Au2SiSe3 [Cc], neutral Se-site vacancy, selenium chemical potential at its upper limit / ML-r²SCAN / formation energy 1.60 eV
SrPtIn4 [Cmcm], neutral Sr vacancy, Sr-rich / ML-r²SCAN / formation energy 2.77 eV